Rough figures, taken from calculations and perturbed at random

| Compound | System | Functional | Trap level E_t − E_v (+1/0) [eV] |
|---|---|---|---|
| w-AlN | Sc_Al-Nᵢ | approximate HSE06 | 1.98 |